Co3Fe3Ga2Al4 (#123); ML-r²SCAN; cohesive energy (E_coh) 4.31 eV atom⁻¹
Sc2CaP3 (C2/m); ML-r²SCAN; cohesive energy (E_coh) 4.84 eV atom⁻¹
PdMo23N48 (#21); ML-r²SCAN; cohesive energy (E_coh) 5.21 eV atom⁻¹
N3SnC2 (#194); ML-r²SCAN; cohesive energy (E_coh) 5.31 eV atom⁻¹
Y4MgS3 (Pmmm); ML-r²SCAN; cohesive energy (E_coh) 5.07 eV atom⁻¹
Y9Ti12Zn2Ga14Pt12 (I-4m2); ML-r²SCAN; cohesive energy (E_coh) 5.15 eV atom⁻¹
YGaWO6 (#19); ML-r²SCAN; cohesive energy (E_coh) 6.31 eV atom⁻¹
Th2TlSn4 (#10); ML-r²SCAN; cohesive energy (E_coh) 4.31 eV atom⁻¹
RuCd2O4 (I41); ML-r²SCAN; cohesive energy (E_coh) 4.00 eV atom⁻¹
LaSc11 (#191); ML-r²SCAN; cohesive energy (E_coh) 3.98 eV atom⁻¹
La5Mg4TiIn4Pb2 (I4122); ML-r²SCAN; cohesive energy (E_coh) 3.38 eV atom⁻¹
Co3PdRh3N (#12); ML-r²SCAN+rVV10; cohesive energy (E_coh) 5.13 eV atom⁻¹
Li4Te3 (#59); ML-r²SCAN; cohesive energy (E_coh) 2.85 eV atom⁻¹
Gd2MgCo2 (Cmmm); ML-r²SCAN; cohesive energy (E_coh) 3.91 eV atom⁻¹
K7V8O2F43 (#63); ML-r²SCAN; cohesive energy (E_coh) 4.55 eV atom⁻¹
ScSr2 (#144); ML-r²SCAN; cohesive energy (E_coh) 2.39 eV atom⁻¹
Hf2Pd9La (#123); ML-r²SCAN; cohesive energy (E_coh) 5.38 eV atom⁻¹
Nb2Co3Rh3 (#47); ML-r²SCAN; cohesive energy (E_coh) 5.66 eV atom⁻¹
LaTi4Sb12 (#204); ML-r²SCAN; cohesive energy (E_coh) 3.56 eV atom⁻¹
Hf3CoGe2C (#227); ML-r²SCAN; cohesive energy (E_coh) 6.38 eV atom⁻¹
RbHf5N6 (#194); ML-r²SCAN; cohesive energy (E_coh) 6.85 eV atom⁻¹
Gd2Mn17N3 (#225); ML-r²SCAN; cohesive energy (E_coh) 3.83 eV atom⁻¹
CdAg14SBr12Cl2 (#160); ML-r²SCAN+rVV10; cohesive energy (E_coh) 2.73 eV atom⁻¹
Y3VCu3Ir8 (#107); ML-r²SCAN; cohesive energy (E_coh) 6.21 eV atom⁻¹